According to ML-r²SCAN, amorphous Fe66W34 oxynitride with 14% N (remark: a learned potential made the glass) has a static dielectric constant of 13.8.

At the ML-r²SCAN level, amorphous Si36Sb5S59 (remark: a learned potential made the glass) shows a static dielectric constant of 5.82.

According to ML-r²SCAN, Ag57As33Ge10 glass (remark: a learned potential made the glass) has a static dielectric constant of 22.9.

According to ML-r²SCAN, Si0.58La0.34Mg0.08O0.62N0.75 glass (remark: a learned potential made the glass) has a static dielectric constant of 15.4.

According to ML-r²SCAN, ZnO-In2O3-HfO2 glass (21 mol% HfO2 and 10.5 mol% In2O3, balance ZnO) (remark: a learned potential made the glass) has a static dielectric constant of 15.4.

At the ML-r²SCAN level, TiO2-Nb2O5-SiO2-K2O glass (23.2 mol% SiO2, 12.2 mol% Nb2O5 and 9.8 mol% K2O, balance TiO2) (remark: a learned potential made the glass) shows a static dielectric constant of 15.8.

According to ML-r²SCAN, Mg0.58Si0.42O0.61N0.54 glass (remark: a learned potential made the glass) has a static dielectric constant of 9.6.

According to ML-r²SCAN, TiO2-ZrO2-SiO2-HfO2 glass (18 mol% ZrO2, 15 mol% SiO2 and 9 mol% HfO2, balance TiO2) (remark: a learned potential made the glass) has a static dielectric constant of 21.0.

According to ML-r²SCAN, Se74As14Ge12 glass (remark: a learned potential made the glass) has a static dielectric constant of 8.8.

At the ML-r²SCAN level, HfO2-SrO glass (34 mol% SrO, balance HfO2) (remark: a learned potential made the glass) shows a static dielectric constant of 16.1.

According to ML-r²SCAN, K2O-doped TeO2 glass (20.5 mol% K2O) (remark: a learned potential made the glass) has a static dielectric constant of 15.4.

At the ML-r²SCAN level, HfO2-SnO2-MgO glass (40 mol% SnO2 and 19 mol% MgO, balance HfO2) (remark: a learned potential made the glass) shows a static dielectric constant of 15.9.